Surrogate-model predictions

[ML-predicted r2SCAN+rVV10] ScAl3(111) grown on NbIr(101): work of separation W_sep = 4.2 J/m^2
[ML-predicted r2SCAN+rVV10] InBi(001) grown on TiN(100): work of separation W_sep = 0.7 J/m^2
[ML-predicted r2SCAN+rVV10] Pna21 BeSiN2(010) on P42/mnm MgH2(100): work of separation W_sep = 2.02 J/m^2
[ML-predicted r2SCAN+rVV10] Tc(10-11) grown on Zr2InN(0001): work of separation W_sep = 4.96 J/m^2
[ML-predicted r2SCAN+rVV10] Hf5Al3N(0001) grown on Pt2B(0001): work of separation W_sep = 4.82 J/m^2
[ML-predicted r2SCAN+rVV10] Cr2AlC(0001) grown on TiW(111) [bcc (111)]: work of separation W_sep = 4.91 J/m^2
[ML-predicted r2SCAN+rVV10] LaFeO3(100) grown on InSb(110): work of separation W_sep = 0.74 J/m^2
[ML-predicted r2SCAN+rVV10] MnPt(101) grown on NdCd(111): work of separation W_sep = 2.88 J/m^2
[ML-predicted r2SCAN+rVV10] PdCoO2(01-12) grown on NiGe(101): work of separation W_sep = 2.28 J/m^2
[ML-predicted r2SCAN+rVV10] hexagonal Co(0001) grown on BaF2(110) (remark: this method failed a lab check: work of separation): work of separation W_sep = 0.42 J/m^2
[ML-predicted r2SCAN+rVV10] Ag(100) grown on Fe3O4(100): work of separation W_sep = 1.32 J/m^2
[ML-predicted r2SCAN+rVV10] Sc3InN(100) grown on ScB2(11-20): work of separation W_sep = 2.9 J/m^2
[ML-predicted r2SCAN+rVV10] Fm-3m Ir(111) on R-3m MgAl2Se4(0001) (remark: this method failed a lab check: work of separation): work of separation W_sep = 0.95 J/m^2
[ML-predicted r2SCAN+rVV10] Hf5Si3(10-11) grown on Mo2N(100): work of separation W_sep = 3.51 J/m^2
[ML-predicted r2SCAN+rVV10] Li(110) grown on V5Si3(101): work of separation W_sep = 2.06 J/m^2
[ML-predicted r2SCAN+rVV10] Fm-3m ZrN(100) on Fm-3m PbTe(100) (remark: this method failed a lab check: work of separation): work of separation W_sep = 1.1 J/m^2